Machine-learning estimates, not calculations

fcc Pd(110) covered by cubic PtAl(110) was studied in surrogate r2SCAN+rVV10, where its work of separation equals 4.43 J/m².
Within surrogate r2SCAN+rVV10, Ca(001) in contact with Mo2N(001) (anti-anatase structure) (remark: this method has passed no lab check, and failed one on pairs that react) is found to have a work of separation of 1.76 J/m².
tetragonal W5Si3(110) covered by tetragonal Ni2B(101) was studied in surrogate r2SCAN+rVV10, where its work of separation equals 5.23 J/m².
NiAl(110) in contact with IrO2(101) (rutile structure) was studied in surrogate r2SCAN+rVV10 (remark: this method has passed no lab check, and failed one on pairs that react), where its work of separation equals 3.43 J/m².
rhombohedral KYS2(10-14) covered by orthorhombic P2O5(100) was studied in surrogate r2SCAN+rVV10, where its work of separation equals 0.31 J/m².
P21/m Ir4Si5(001) on Pbcn Mo2C(101) was studied in surrogate r2SCAN+rVV10, where its work of separation equals 4.6 J/m².
orthorhombic ZnGeN2(100) covered by α-Ti3AlC2(0001) was studied in surrogate r2SCAN+rVV10 (remark: this method failed a lab check: work of separation), where its work of separation equals 4.19 J/m².
tetragonal RuIn3(101) covered by cubic Fe(110) was studied in surrogate r2SCAN+rVV10 (remark: this method failed a lab check: work of separation), where its work of separation equals 2.67 J/m².
Within surrogate r2SCAN+rVV10, I4/mcm CuAl2(110) on F-43m AlSb(110) (remark: this method failed a lab check: work of separation) is found to have a work of separation of 1.18 J/m².
Within surrogate r2SCAN+rVV10, λ-NdBO3(011) covered by L12 HfIr3(111) (remark: this method failed a lab check: work of separation) is found to have a work of separation of 1.52 J/m².
Within surrogate r2SCAN+rVV10, Al(111) on SnO(001) (litharge structure) (remark: this method failed a lab check: a work of adhesion's change between two substrates) is found to have a work of separation of 0.54 J/m².
Within surrogate r2SCAN+rVV10, P4/mbm Hf3Ge2(111) on P63mc GaN(10-10) (remark: this method failed a lab check: work of separation) is found to have a work of separation of 3.02 J/m².
Within surrogate r2SCAN+rVV10, bcc Nb(100) covered by hexagonal Hf5Ge3(0001) is found to have a work of separation of 3.78 J/m².
tetragonal SrCu2O2(100) covered by hexagonal Hf(0001) was studied in surrogate r2SCAN+rVV10 (remark: this method failed a lab check: work of separation), where its work of separation equals 2.51 J/m².
F-43m InP(111)A on I222 Ag2BaSnSe4(010) was studied in surrogate r2SCAN+rVV10, where its work of separation equals 1.02 J/m².
Within surrogate r2SCAN+rVV10, fluorite-type DyH2(111) covered by tetragonal Nb3B2(100) is found to have a work of separation of 2.54 J/m².
Within surrogate r2SCAN+rVV10, bcc Nb(110) covered by hexagonal Nb2GaC(10-10) is found to have a work of separation of 2.84 J/m².
Ca(111) in contact with PdSi(111) (MnP structure) was studied in surrogate r2SCAN+rVV10 (remark: this method has passed no lab check, and failed one on pairs that react), where its work of separation equals 2.39 J/m².
Li(110) in contact with YAlO3(100) (orthorhombic perovskite structure) was studied in surrogate r2SCAN+rVV10 (remark: this method failed a lab check: a work of adhesion's change between two substrates), where its work of separation equals 1.34 J/m².
tetragonal CuAlS2(110) covered by cubic FeRh(110) was studied in surrogate r2SCAN+rVV10 (remark: this method failed a lab check: work of separation), where its work of separation equals 1.76 J/m².
P21/m TiS3(001) on F-43m ZnSe(110) was studied in surrogate r2SCAN+rVV10, where its work of separation equals 0.23 J/m².
Ca(111) in contact with ZrN(001) (rock salt structure) was studied in surrogate r2SCAN+rVV10 (remark: this method has passed no lab check, and failed one on pairs that react), where its work of separation equals 1.37 J/m².
Cr(110) in contact with LiGaO2(010) (β-NaFeO2 structure) was studied in surrogate r2SCAN+rVV10 (remark: this method failed a lab check: a work of adhesion's change between two substrates), where its work of separation equals 2.25 J/m².
Im-3m Mo(110) on P-6m2 NbN(10-10) was studied in surrogate r2SCAN+rVV10, where its work of separation equals 3.81 J/m².
Within surrogate r2SCAN+rVV10, hexagonal CdSe(0001)B covered by α-Al(111) (remark: this method failed a lab check: work of separation) is found to have a work of separation of 0.78 J/m².
α-SrUO4(01-12) covered by α-W(111) was studied in surrogate r2SCAN+rVV10 (remark: this method failed a lab check: work of separation), where its work of separation equals 2.44 J/m².
Within surrogate r2SCAN+rVV10, rhombohedral Sb(0001) covered by cementite-type Cr3C(010) is found to have a work of separation of 3.01 J/m².
Within surrogate r2SCAN+rVV10, P4/mmm BaNb4O6(001) on Pnma GaO2H(100) (remark: this method failed a lab check: work of separation) is found to have a work of separation of 1 J/m².
orthorhombic W2C(101) covered by cubic TiN(100) was studied in surrogate r2SCAN+rVV10, where its work of separation equals 3.32 J/m².
hexagonal MnSb(10-11) covered by hexagonal Tc(10-10) was studied in surrogate r2SCAN+rVV10, where its work of separation equals 3.34 J/m².
Within surrogate r2SCAN+rVV10, Pnma Ni2Si(101) on Cmmm Ta5B6(010) is found to have a work of separation of 5.19 J/m².
cubic Nb3Sn(111) covered by α-V3S(110) was studied in surrogate r2SCAN+rVV10, where its work of separation equals 3.56 J/m².